Estimated by a model fitted to DFT

ML-HSE06 run on bixbyite In2O3 (Ia-3), As on O's site next to Hf on In's site finished: pairing energy ((As_O–Hf_In) (q = 0) from As_O (q = -1) + Hf_In (q = +1), positive = bound) = 0.42 eV
ML-HSE06 run on monoclinic HfO2, pair made of a missing Hf atom and Al on the Hf site finished: pairing energy (neutral defects, positive = bound) = 1.17 eV
ML-predicted HSE06 run on theta-Al2O3 (C2/m), Ag on Al's site next to Be on Al's site finished: pairing energy ((Ag_Al–Be_Al) (q = +1) from Ag_Al (q = 0) + Be_Al (q = +1), positive = bound) = 0.79 eV
ML-predicted HSE06 run on zinc-blende InP (F-43m), pair made of Lu on the In site and Fe on the In site finished: pairing energy ((Fe_In–Lu_In) (q = -1) from Fe_In (q = -1) + Lu_In (q = 0), positive = bound) = 0.03 eV
surrogate HSE06 run on diamond cubic Si, pair made of a substitutional Au dopant and a substitutional Ag dopant finished: pairing energy (neutral defects, positive = bound) = 1.72 eV
surrogate HSE06 run on hexagonal BN, pair made of Se on the N site and antisite B on the N sublattice finished: pairing energy ((B_N–Se_N) (q = +1) from B_N (q = 0) + Se_N (q = +1), positive = bound) = 0.51 eV
estimated HSE06 run on tetragonal GeO2, pair made of S on the O site and Cu on the Ge site finished: pairing energy ((Cu_Ge–S_O) (q = +4) from Cu_Ge (q = 0) + S_O (q = +4), positive = bound) = 4.7 eV
ML-HSE06 run on wurtzite AlN, pair made of a Fe interstitial and Cl on the N site finished: pairing energy ((Cl_N–Fe_i) (q = +1) from Cl_N (q = +1) + Fe_i (q = 0), positive = bound) = 0.49 eV
ML-predicted HSE06 run on molybdenite (MoS2) (P6_3/mmc), pair made of a Fe interstitial and Y on the Mo site finished: pairing energy ((Y_Mo–Fe_i) (q = +1) from Y_Mo (q = -1) + Fe_i (q = +2), positive = bound) = 1.2 eV
surrogate HSE06 run on zinc-blende GaSb (F-43m), vacancy of Sb next to interstitial Na finished: pairing energy ((v_Sb–Na_i) (q = -1) from v_Sb (q = -1) + Na_i (q = +1) + e⁻, positive = bound) = 0.93 eV
surrogate HSE06 run on rutile SnO2 (P4_2/mnm), pair made of Ta on the Sn site and Ge on the Sn site finished: pairing energy ((Ge_Sn–Ta_Sn) (q = +2) from Ge_Sn (q = +1) + Ta_Sn (q = +1), positive = bound) = -0.2 eV
ML-estimated HSE06 run on HfZrO4 (Pc), pair made of a Mn interstitial and Y on the Zr site, an ordered alloy finished: pairing energy ((Y_Zr–Mn_i) (q = +3) from Y_Zr (q = -1) + Mn_i (q = +4), positive = bound) = 0.88 eV
surrogate HSE06 run on β-Ga2O3, pair made of As on the O site and Al on the Ga site finished: pairing energy (neutral defects, positive = bound) = -0.16 eV
surrogate HSE06 run on 4H-SiC, pair made of a Ni interstitial and Be on the Si site finished: pairing energy ((Be_Si–Ni_i) (q = +1) from Be_Si (q = 0) + Ni_i (q = +1), positive = bound) = 2.14 eV
estimated HSE06 run on α-GaN, pair made of Nb on the Ga site and Cu on the Ga site finished: pairing energy ((Cu_Ga–Nb_Ga) (q = 0) from Cu_Ga (q = -2) + Nb_Ga (q = +2), positive = bound) = 2.09 eV
estimated HSE06 run on rhombohedral LaAlO3 (R-3c), pair made of Zn on the Al site and Y on the La site finished: pairing energy ((Y_La–Zn_Al) (q = +2) from Y_La (q = +1) + Zn_Al (q = +1), positive = bound) = 0.12 eV
ML-estimated HSE06 run on monoclinic ZrO2 (P21/c), C on Zr's site next to Nb on Zr's site finished: pairing energy ((C_Zr–Nb_Zr) (q = +1) from C_Zr (q = 0) + Nb_Zr (q = +1), positive = bound) = 0.5 eV
surrogate HSE06 run on 2H-WSe2 (P63/mmc), Cl on Se's site next to Mg on W's site finished: pairing energy (Fermi energy at the conduction band edge, positive = bound) = 1.83 eV
estimated HSE06 run on tetragonal SrTiO3 (I4/mcm), pair made of a missing O atom and W on the Sr site finished: pairing energy ((W_Sr–v_O) (q = +2) from W_Sr (q = 0) + v_O (q = +2), positive = bound) = 0.22 eV
surrogate HSE06 run on β-Si3N4 (P6_3/m), pair made of a Li interstitial and O on the N site finished: pairing energy (Fermi energy at mid-gap, positive = bound) = -0.61 eV
ML-predicted HSE06 run on diamond-cubic Ge (Fd-3m), pair made of a substitutional Zn dopant and a substitutional In dopant finished: pairing energy ((In_Ge–Zn_Ge) (q = -2) from In_Ge (q = -1) + Zn_Ge (q = -2) + h⁺, positive = bound) = -0.27 eV
ML-HSE06 run on wurtzite ZnO (P6_3mc), pair made of a missing O atom and Ge on the Zn site finished: pairing energy ((Ge_Zn–v_O) (q = +4) from Ge_Zn (q = +2) + v_O (q = +2), positive = bound) = -1.93 eV
ML-HSE06 run on diamond (C), pair made of a vanadium interstitial and a substitutional La dopant finished: pairing energy ((La_C–vanadium_i) (q = +1) from La_C (q = 0) + vanadium_i (q = +1), positive = bound) = 3.78 eV
ML-HSE06 run on cubic Sc2O3 (Ia-3), pair made of Cd on the Sc site and Ag on the Sc site finished: pairing energy (neutral defects, positive = bound) = 0.58 eV